Neural-network predictions for real and hypothetical materials (not simulated directly):

Compound; Functional; Remark; Work of separation [J/m²]
LiOH(001)/PdCu3(100) junction, fit 2; ML-r2SCAN+rVV10; this method failed a lab check; 0.63
TaAs2(10-1)/Ru2Si(100) junction; ML-r2SCAN+rVV10; this method failed a lab check; 3.21
Cu3Al(001)/Si(110) junction; ML-r2SCAN+rVV10; this method failed a lab check; 2.48
Cmce P(010) on F-43m BeSe(110); ML-r2SCAN+rVV10; this method failed a lab check; 0.23
ScSb(100)/CdTe(110) junction; ML-r2SCAN+rVV10; this method failed a lab check; 0.43
Ga3PO7(11-20)/rhombohedral LaAlO3(10-14) junction; ML-r2SCAN+rVV10; this method failed a lab check; 2.42
Pm-3m BaZrO3(100) on P-31c Ti3O(0001), fit 2; ML-r2SCAN+rVV10; this method failed a lab check; 2.63
CaPtF6(01-12)/TiC(100) junction; ML-r2SCAN+rVV10; this method failed a lab check; 0.86
AgAuF4(110)/CaS(100) junction; ML-r2SCAN+rVV10; this method failed a lab check; 1.03
InP(111)A/SrAl4O7(100) junction; ML-r2SCAN+rVV10; this method failed a lab check; 0.90
Pnma Li3PO4(101) on P21/c ZnAs2(100); ML-r2SCAN+rVV10; this method failed a lab check; 0.51
FePt(100)/AlP(110) junction; ML-r2SCAN+rVV10; this method failed a lab check; 2.72
Fm-3m Al(110) on I-42d CuGaSe2(101); ML-r2SCAN+rVV10; this method failed a lab check; 1.04
Mo3Te4(10-11)/Ru(10-11) junction, fit 3; ML-r2SCAN+rVV10; this method failed a lab check; 2.27
P63/mmc InSe(0001) on P3121 GaAsO4(0001); ML-r2SCAN+rVV10; this method failed a lab check; 0.35
CuAlTe2(001)/hexagonal BN(0001) junction; ML-r2SCAN+rVV10; this method failed a lab check; 0.18